Estimates, from a fitted model

# ML-estimated volume per atom V₀ [Å^3]; ML-estimated Debye characteristic temperature [K]; ML-estimated bulk modulus [GPa]; ML-estimated energy of formation [eV/at.]; ML-estimated thermal conductivity κ [W m⁻¹ K⁻¹]
CsKNi3O4: 16.56 262 48.3 -1.4 2.53
P6H9SeI2N3: 17.25 196 11.4 -0.18 1.48
Ce4Bi4Pt3: 27.2 192 81 -1.0 1.15
NaRe0.95Pt0.05F6: 17.40 193 19.5 -2.4 1.85
Na2P2TeO7: 13.70 350 42.6 -2.2 1.60
LiYH4 [Pbcn]: 9.55 562 47.8 -0.57 4.27
GaOF [Fddd]: 10.78 528 134 -2.6 12.6
CoAsH4ClO4 [P63]: 11.55 327 33.9 -1.1 1.67
RbYb(SO4)2: 14.13 321 42.5 -2.3 2.75
K2HgPdCl6: 27.0 168 21.8 -1.4 0.64
La3FeWO9: 12.82 386 156 -3.1 2.22
RbMo6H5Br2O6: 14.63 245 42.2 -1.1 3.26
MgFeH4O2F5: 10.07 467 52 -2.2 3.08
FeC4NO5: 15.89 325 28.6 -0.9 4.69
Tl3Cd2SnSe3F11: 19.29 177 28.0 -1.9 0.59
Ba3KOs2O9: 15.27 285 87 -2.2 1.55
Ba2HoAsO6: 14.23 464 148 -3.0 3.51
NaH0.96F0.04: 14.12 503 21.8 -0.40 6.3
SnCS3F: 21.8 182 13.7 -0.58 1.21
Ga5Li13S2Se12: 20.9 279 36.3 -1.2 2.03
LiBiC4S4N4: 18.63 209 16.5 0.08 1.55
RbAs(HPO3)2 [Cmc21]: 14.43 259 20.7 -1.8 1.57
ordered Cd1.25Mg0.75Se3: 25.2 203 46.9 -0.74 1.21
DyHgPd [P-62m]: 21.1 191 93 -0.73 16.1
VPSe: 16.02 431 110 -0.72 4.46
CsCr4.92Ga0.08S8: 18.99 334 66 -1.0 1.81
CeAg2Sn2: 23.7 199 68 -0.42 14.1
LaNiRu: 18.09 193 112 -0.28 7.4
CsSeO2F [P21/m]: 20.8 170 16.9 -1.7 0.87
Lu2Co: 22.0 168 62 -0.24 3.59
V2Pt3Si3O12: 11.38 427 147 -2.1 6.2
EuMoH3C5SeO8: 13.37 279 31.7 -1.2 2.39